Approximate values from a learned model for real and hypothetical materials (not simulated directly):

When Co and Sn on each other's sites in Co4Sn5 (space group P-3m1) (charge: 0) is calculated with ML-DFT (r2SCAN), the energy to exchange two nearby atoms is 2.10 eV.